Rough figures, taken from calculations and perturbed at random

With approximate HSE, we obtain for interstitial H in diamond-cubic Ge (Fd-3m) a transition level ε(-1/+1) measured from the VBM of 0.15 eV. Calculations on an aluminum–tungsten defect pair (Al_Hf–W_Hf) in HfZrO4 (hafnium zirconate) (Pc) (an ordered alloy) with approximate HSE (remark: some electrons of Al_Hf–W_Hf(-5) may be the host's own; Al_Hf–W_Hf(-5) may not be converged; some electrons of W_Hf(-4) may be the host's own) yield an association energy (> 0 is attractive) for (Al_Hf–W_Hf)⁻⁵ from Al_Hf⁻¹ + W_Hf⁻⁴ of -0.2 eV. With approximate HSE, we obtain for an arsenic–vacancy defect pair (As_N–Vac_Ga) in hexagonal gallium(III) nitride (remark: As_N–v_Ga can rearrange into a lower defect) a transition level ε(-3/-2) measured from the VBM of 2.67 eV. With approximate HSE, we obtain for diffusion of the As_N-Vac_N complex in BN (boron nitride) (P6_3/mmc) (hexagonal, q=+1) a 2D migration barrier in the (0 0 1) plane of 5.53 eV.